Values estimated by a neural network for known or invented materials

Q: What does ML-r²SCAN give for B1 Ba1 N1 Rh1 in P2/m, No. 10?
A: The modulus of rigidity (G) is 42 GPa.

Q: What does ML-r2SCAN+rVV10 give for non-crystalline Te59Si27Zr14 (remark: a learned potential made the glass)?
A: The Young's modulus is 23 GPa.

Q: What does ML-r²SCAN give for non-crystalline In2O3-Nb2O5-La2O3-WO3 (27.6 mol% Nb2O5, 25.7 mol% La2O3 and 9.5 mol% WO3, balance In2O3) (remark: a learned potential made the glass)?
A: The static k value is 21.

Q: What does ML-r²SCAN give for Zn and Mn on each other's sites in ZnMnSi in P4/nmm (charge: 0)?
A: The close anti-site pair energy is 0.9 eV.

Task: estimate the ML-r2SCAN+rVV10 result for C18H14CuN8 in C2/m.
Answer: CBM effective mass 25 m₀

Task: estimate the ML-HSE result for As8 Ba8 Ca3 Eu1 in P1, No. 1.
Answer: estimated Eg 1.1 eV

Q: What does ML-r2SCAN with HSE06 band edges give for ScGa2/3C-SiC(110) (remark: this method failed a lab check)?
A: The barrier height ΦBn is 0.6 eV.

Q: What does ML-r²SCAN give for a dilute solid solution of tungsten in rhenium in P63/mmc, No. 194?
A: The dissolution energy from the elemental solute is -0.2 eV.

Task: estimate the ML-HSE result for NaTi5O4 in R-3m.
Answer: estimated Eg 0.0 eV

Q: What does ML-r2SCAN+rVV10 give for the (111) facet of Gd3 O1 Tl1 in Pm-3m, No. 221?
A: The surface energy per unit area is 1.2 J/m².

Q: What does ML-r2SCAN+rVV10 with HSE06 band edges give for a Cu(100) contact to 1L MoSe2 (remark: this method failed a lab check)?
A: The barrier height ΦBn is 0.7 eV.

Task: estimate the ML-PBEsol+U result for Ba2BiIrO6 in P-1.
Answer: electronic part of the relative permittivity (εel) 12